Within ML-r2SCAN with HSE06's shift, germanium-tellurium-selenium glass (28 at.% Ge, 54 at.% Te and 18 at.% Se) (remark: a learned potential made the glass; this method failed a lab check) is found to have an estimated Tauc optical gap of 0.73 eV. Within ML-r2SCAN with HSE06's shift, Zr-Si-Ge-Na-O glass (cation ratio Zr:Si:Ge:Na = 37:37:19:7) (remark: a learned potential made the glass; this method failed a lab check) is found to have an estimated Tauc optical gap of 5.63 eV. Within ML-r2SCAN with HSE06's shift, Y-La-Hf-O glass (cation ratio Y:La:Hf = 70:20:10) (remark: a learned potential made the glass; this method failed a lab check) is found to have an estimated Tauc optical gap of 5.26 eV. amorphous Al59B41 oxynitride with 30% N was studied in ML-r2SCAN with HSE06's shift (remark: a learned potential made the glass; this method failed a lab check), where its estimated Tauc optical gap equals 5.27 eV. Si19.3La11.9Ge5.9O52.2N10.7 glass was studied in ML-r2SCAN with HSE06's shift (remark: a learned potential made the glass; this method failed a lab check), where its estimated Tauc optical gap equals 5.04 eV. Within ML-r2SCAN with HSE06's shift, aluminum-antimony-selenium glass (48 at.% Al, 33 at.% Sb and 19 at.% Se) (remark: a learned potential made the glass; this method failed a lab check) is found to have an estimated Tauc optical gap of 1.23 eV. Within ML-r2SCAN with HSE06's shift, scandium-niobium-tellurium-selenium glass (12 at.% Sc, 11 at.% Nb, 42 at.% Te and 35 at.% Se) (remark: a learned potential made the glass; this method failed a lab check) is found to have an estimated Tauc optical gap of 1.02 eV. Zn-Al-W-O glass (cation ratio Zn:Al:W = 53:32:15) was studied in ML-r2SCAN with HSE06's shift (remark: a learned potential made the glass; this method failed a lab check), where its estimated Tauc optical gap equals 4.02 eV. Within ML-r2SCAN with HSE06's shift, Al/Sr-doped HfO2 glass (15 cation % Al and 4 cation % Sr) (remark: a learned potential made the glass; this method failed a lab check) is found to have an estimated Tauc optical gap of 5.55 eV. Al-doped GeO2 glass (20 cation % Al) was studied in ML-r2SCAN with HSE06's shift (remark: a learned potential made the glass; this method failed a lab check), where its estimated Tauc optical gap equals 4.65 eV. Within ML-r2SCAN with HSE06's shift, amorphous Al37P32Nb31 oxide (remark: a learned potential made the glass; this method failed a lab check) is found to have an estimated Tauc optical gap of 4.54 eV. Within ML-r2SCAN with HSE06's shift, silver-aluminum-sulfur glass (42 at.% Ag, 25 at.% Al and 33 at.% S) (remark: a learned potential made the glass; this method failed a lab check) is found to have an estimated Tauc optical gap of 1.82 eV. germanium-arsenic-selenium glass (21 at.% Ge, 21 at.% As and 58 at.% Se) was studied in ML-r2SCAN with HSE06's shift (remark: a learned potential made the glass; this method failed a lab check), where its estimated Tauc optical gap equals 1.56 eV. germanium-antimony-tellurium-sulfur glass (21 at.% Ge, 54 at.% Sb, 15 at.% Te and 10 at.% S) was studied in ML-r2SCAN with HSE06's shift (remark: a learned potential made the glass; this method failed a lab check), where its estimated Tauc optical gap equals 0.27 eV. Within ML-r2SCAN with HSE06's shift, B-Hf-La-Nb-O glass (cation ratio B:Hf:La:Nb = 64:17:10:9) (remark: a learned potential made the glass; this method failed a lab check) is found to have an estimated Tauc optical gap of 4.78 eV. Within ML-r2SCAN with HSE06's shift, Sn-In-W-O glass (cation ratio Sn:In:W = 73:16:11) (remark: a learned potential made the glass; this method failed a lab check) is found to have an estimated Tauc optical gap of 2.86 eV.